Values estimated by a neural network for real and hypothetical materials (not calculations).

Calculations on the (110) surface plane of orthorhombic ZnFeF4 [Cmc21, orthorhombic] (from the bulk band edges) with ML-HSE06 yield an E_vac − E_VBM of 6.32 eV.
Calculations on the (001) surface plane of monoclinic Ca2Sc2SiO7 [P21, monoclinic] (from the bulk band edges) with ML-HSE06 yield an E_vac − E_VBM of 6.51 eV.
With ML-HSE06, we obtain for the (001) surface plane of triclinic C16H24Br2O8 [P-1, triclinic] (from the bulk band edges) an E_vac − E_VBM of 6.23 eV.
With ML-HSE06, we obtain for the (100) surface plane of monoclinic K2FeF6 [C2/m, monoclinic] (from the bulk band edges) an E_vac − E_VBM of 8.29 eV.
Calculations on the (010) surface plane of monoclinic ZnCN2 [P21/c, monoclinic] (from the bulk band edges) with ML-r2SCAN+rVV10 yield an E_vac − E_VBM of 6.27 eV.
With ML-r2SCAN, we obtain for the (101) surface plane of monoclinic K3BiHg2O6 [C2/m, monoclinic] (from the bulk band edges) an E_vac − E_VBM of 4.67 eV.
Calculations on the (301) surface of Na2CdSnS4 [I-4] (from the bulk band edges) with ML-r2SCAN yield an E_vac − E_VBM of 6.15 eV.
Calculations on the (001) surface of Y2SiO4(CN2) [P-1] (from the bulk band edges) with ML-HSE06 yield an E_vac − E_VBM of 6.68 eV.
Calculations on the (011) surface of Ca2GaNbO6 [P21/c] (from the bulk band edges) with ML-HSE06 yield an E_vac − E_VBM of 6.45 eV.
Calculations on the (100) surface plane of cubic FrVN2 [Fd-3m, cubic] (from the bulk band edges) with ML-r2SCAN yield an E_vac − E_VBM of 3.09 eV.
Calculations on the (120) surface of Ag3Mg2P5O16 [P2/c] (from the bulk band edges) with ML-r2SCAN yield an E_vac − E_VBM of 6.71 eV.
Calculations on the (10-12) surface plane of trigonal CsNb3O6(SeO3)2 [P-3m1, trigonal] (from the bulk band edges) with ML-r2SCAN yield an E_vac − E_VBM of 7.70 eV.
With ML-r2SCAN+rVV10, we obtain for the (010) surface of Ge4Te3S [P2/c] (from the bulk band edges) an E_vac − E_VBM of 4.41 eV.
Calculations on the (0001) surface plane of rhombohedral RbGdSe2 [R-3m, rhombohedral] (from the bulk band edges) with ML-r2SCAN+rVV10 yield an E_vac − E_VBM of 1.83 eV.
Calculations on the (10-2) surface plane of triclinic ordered Ti0.75Zr0.25O2 [P-1, triclinic] (from the bulk band edges) with ML-r2SCAN yield an E_vac − E_VBM of 7.31 eV.
Calculations on the (100) surface plane of orthorhombic Co2TiO5 [Cmcm, orthorhombic] (from the bulk band edges) with ML-r2SCAN+U yield an E_vac − E_VBM of 6.19 eV.
With ML-r2SCAN+rVV10, we obtain for the (20-1) surface plane of monoclinic AsSe2 [C2/m, monoclinic] (from the bulk band edges) an E_vac − E_VBM of 5.14 eV.
With ML-r2SCAN, we obtain for the (121) surface plane of perovskite YScO3 (from the bulk band edges) an E_vac − E_VBM of 6.76 eV.
With ML-r2SCAN, we obtain for the (001) surface plane of tetragonal CuCd2GaSe4 [I-42m, tetragonal] (from the bulk band edges) an E_vac − E_VBM of 4.76 eV.
With ML-r2SCAN, we obtain for the (010) surface plane of orthorhombic Mg2GaAsN4 [Pmn21, orthorhombic] (from the bulk band edges) an E_vac − E_VBM of 4.84 eV.
With ML-r2SCAN, we obtain for the (10-12) surface plane of hexagonal K5Ga2O5(NO3) [P-62c, hexagonal] (from the bulk band edges) an E_vac − E_VBM of 3.44 eV.
With ML-HSE06, we obtain for the (001) surface plane of triclinic CsNa3Cd4Bi4Te12 [P-1, triclinic] (from the bulk band edges) an E_vac − E_VBM of 4.17 eV.
With ML-r2SCAN+rVV10, we obtain for the (111) surface of La2MnSe4 [Fd-3m] (from the bulk band edges) an E_vac − E_VBM of 4.89 eV.
Calculations on the (100) surface of BeSi4S9 [P42/mnm] (from the bulk band edges) with ML-HSE06 yield an E_vac − E_VBM of 6.95 eV.
Calculations on the (10-11) surface plane of rhombohedral Sr3Sc4O9 [R32, rhombohedral] (from the bulk band edges) with ML-r2SCAN yield an E_vac − E_VBM of 5.34 eV.
Calculations on the (110) surface of AgPdTlF6 [P42nm] (from the bulk band edges) with ML-r2SCAN yield an E_vac − E_VBM of 7.01 eV.
With ML-HSE06, we obtain for the (20-1) surface plane of monoclinic Li4MnHfO6 [C2, monoclinic] (from the bulk band edges) an E_vac − E_VBM of 6.72 eV.
With ML-r2SCAN, we obtain for the (101) surface of AcBiAl2O6 [Imm2] (from the bulk band edges) an E_vac − E_VBM of 6.08 eV.
Calculations on the (100) surface plane of orthorhombic BaSi2O5 (from the bulk band edges) with ML-HSE06 yield an E_vac − E_VBM of 5.96 eV.
Calculations on the (110) surface of BaO2 [I4/mmm] (from the bulk band edges) with ML-r2SCAN yield an E_vac − E_VBM of 3.57 eV.
With ML-r2SCAN, we obtain for the (301) surface plane of scheelite-type NaNdW2O8 [I-4, tetragonal] (from the bulk band edges) (remark: 4f levels left out) an E_vac − E_VBM of 7.87 eV.
Calculations on the (10-14) surface plane of rhombohedral LaNdO3 [R3c, rhombohedral] (from the bulk band edges) with ML-r2SCAN (remark: 4f levels left out) yield an E_vac − E_VBM of 5.05 eV.